Al(001) in contact with TaSi2(11−21) (C40 structure) | ML-r²SCAN+rVV10 (remark: this method failed a lab check) | work of separation (WoS) 2.64 J/m2
Au2Zr3C2 [R-3m] | ML-DFT-r2SCAN | Drude plasma energy ħΩ_p 3.63 eV